A fitted model's guesses for possibly hypothetical materials:

When K2SeBr6 [P21/c] is calculated with ML-HSE06, the below-gap reflectance is 0.119.

When Ba3SrGe2O8 [P-3m1] is calculated with ML-HSE06, the double refraction is 0.049.

When NiCu3 [P4/nmm] is calculated with ML-r2SCAN, the imaginary dielectric function ε<sub>2</sub> (interband only) at 1.25 eV is 25.9.

When a tetragonal rubidium azide (112)/hexagonal lanthanum fluoride selenide (0001) junction, lattice match 4 is calculated with ML-r2SCAN+rVV10, the shortest nearest-neighbour distance across the interface is 2.50 Å.